{"compound": "RhNb9Se20", "space_group": "P-1, triclinic", "system": "(110) surface", "method": "ML-r2SCAN", "adsorption energy of F by r2SCAN [eV]": -0.66}